Estimates, from a fitted model

ML-estimated forbidden gap [eV]:
SnO1.75S0.25: 2.90
LiI0.3Br0.7: 6.38
Cu0.55Ag0.4In0.8Ga0.2Te2: 0.97
Cd0.09Ga0.91Sb0.8Te0.2: 0.84
Al0.45Cd0.41Sb0.59Te0.55: 1.32
Ga1.8Cu0.2S2.6: 2.54
NaLa10Fe3Te4O28: 2.40
Al0.95Ga0.05N: 5.88
Sn2Sb2Te2Se3: 0.60
Rb4PbCl6: 4.30
InAg1.75Bi5.75Se2.2S8.8: 0.92
TbRh4Ru3O12: 0.69
BaLiSb3S6: 1.85
CoHoCuSe3: 0.93
PbMn0.9Sn0.1O3.15: 1.87
FeBiTeO6: 2.29